| Formula | Symmetry | Method | Remark | Result |
|---|---|---|---|---|
| BaMg2P2 | #164 | ML-r²SCAN | - | static dielectric constant 14.1 |
| TlAg2GaF6 | #148 | ML-r²SCAN | - | bulk modulus K 52 GPa |
| GaP/In0.5625Ga0.4375As0.8125P0.1875, pseudomorphic on GaAs(001) | - | ML-HSE06 + SOC | this method failed a lab check | conduction band offset of In0.5625Ga0.4375As0.8125P0.1875 with respect to GaP -0.34 eV |
| BaSn7N10 | #7 | ML-r²SCAN | - | static dielectric constant 18.3 |